Estimates, from a fitted model

# ML-estimated Young's modulus E [GPa]
BiPSe is 52
Ca2InNbSe6 is 53
Er5Mg5Al12Fe4Si6 is 160
orthorhombic B2GaPr2 (space group No. 65) is 140
dysprosium monoselenide is 90
Cu2CoSn is 140
Fe0.04Pt0.96 is 180
Pt8Ru is 200
IrMgN2 is 280
Cr2O7Sn is 50
B0.279MoC0.651 is 450
cubic Bi2Pt2TiZn (space group No. 216) is 100
FeNiOSe is 90
Sc0.5Yb1.5Si2O7 is 190
B2Fe2MoPt6Si4 is 180
CoFeNa is 64
La0.31Sr0.69B6 is 310
Re0.92Ir0.08B2 (space group P63/mmc) is 627
Ti0.79Mo0.21C is 490
Zr0.73Sn1.27O4 is 260
Bi4S9Se3SiZn4 is 54
orthorhombic Fe2V0.05Mo0.95B4 (space group No. 71) is 410
Fe2MnSi0.8Al0.2 is 310
cubic C5MoNbTaTmZr (space group No. 225) is 400
Al3Br5 is 15
Ru2AgAs2O is 120
C7Ge3Nb3Ti7 is 330
hexagonal Ge6Sn6Tm (space group No. 191) is 80
Cd2SiSe0.1S3.9 is 51
Cl2CoH4O8 is 34
rhombohedral SnSi3S0.04Te3.96 (space group No. 160) is 40
V0.95Ti0.05C0.88 is 430